Ba5Sr2Ta21Nb7Ir28 (space group P2/m)
functional: ML-r2SCAN
unscreened plasma energy (minimum over polarisation directions): 1.35 eV